Estimates for ideal, clean interfaces

According to ML-r2SCAN+rVV10, Fddd TiSi2(111) on Fm-3m KCl(100) (remark: this method failed a lab check: work of separation) has a work of separation of 0.27 J m⁻².
At the ML-r2SCAN+rVV10 level, a Pd7Se4(110)/ThNi2(10-11) junction shows a work of separation of 3.24 J m⁻².